ML-r²SCAN gives Nb<sub>3</sub>Fe<sub>2</sub>Co<sub>3</sub>MoPt in P-3c1 a plasma frequency of 2.18 eV. ML-r2SCAN and r2SCAN+rVV10 predicts that GaB<sub>4</sub>As<sub>5</sub> in I-4 has an electronic permittivity of 10.4. ML-r²SCAN gives Al<sub>0.68</sub>Zr<sub>0.15</sub>Hf<sub>0.15</sub>Si<sub>0.02</sub>O<sub>1.66</sub> glass (remark: a learned potential made the glass) a static dielectric constant of 12.2. ML-r²SCAN gives the (001) surface of YMg5Pd2 in Immm a surface energy of 0.93 J/m². ML-HSE06 predicts that Al incorporated on the Si sublattice (Al<sub>Si</sub>) in sodium monosilicide in C2/c (remark: further charges may be stable) has a transition level above valence band (0/-1) of 0.68 eV. ML-r2SCAN+rVV10 with HSE06 band edges gives the Fe(110)/monolayer arsenene junction (remark: this method failed a lab check) an electron barrier of 0.79 eV. ML-r2SCAN+rVV10 gives HfO<sub>2</sub>(100) (Pca2<sub>1</sub>) with a Sc<sub>2</sub>C(0001) (P-3m1) overlayer (remark: this method failed a lab check) a work of separation of 2.58 J/m². ML-r2SCAN+rVV10 with HSE06 band edges gives the PrMg(110) (Pm-3m)/SrIn<sub>2</sub>P<sub>2</sub>(0001) (P6<sub>3</sub>/mmc) interface, fit 2 (remark: this method failed a lab check; 4f levels left out) an electron barrier of 0.74 eV. ML-r2SCAN+rVV10 predicts that two-layer Rh<sub>2</sub>Se<sub>5</sub> (bulk space group 15) (remark: this method failed a lab check) has a work of separation of 0.552 J/m². ML-r2SCAN+rVV10 gives the ZrN(100)/monolayer arsenene junction a unrelaxed work of separation of 1.34 J/m². ML-r2SCAN+rVV10 predicts that a neutral Sn vacancy in Sn(NO3)2 in P-3m1 (Sn-rich) has a formation energy of 3.87 eV. ML-r2SCAN on a learned potential's paths gives vacancy-mediated N self-diffusion in ordered In<sub>0.5</sub>Al<sub>0.5</sub>N in Pna2<sub>1</sub> (ion charge: -3, path: the easiest) a migration barrier of 1.95 eV. ML-r2SCAN+rVV10 with HSE06 band edges gives the Pt<sub>3</sub>Sn(111)/berlinite-structured GaPO<sub>4</sub>(01−12) interface an electron barrier of 2.93 eV. ML-r2SCAN+rVV10 with HSE06 band edges predicts that the MgS(100) (Fm-3m)/TiO<sub>2</sub>(100) (P4<sub>2</sub>/mnm) heterointerface has a valence offset (film less substrate) of 1.95 eV. ML-r2SCAN+rVV10 predicts that K<sub>0.62</sub>Si<sub>0.38</sub>O<sub>1.07</sub> glass (remark: a learned potential made the glass) has a density of 2.59 g/cm³. ML-r²SCAN gives a neutral Ba vacancy in Ba2CuFeO3S in P4/nmm (Ba-rich) a formation energy of 5.12 eV.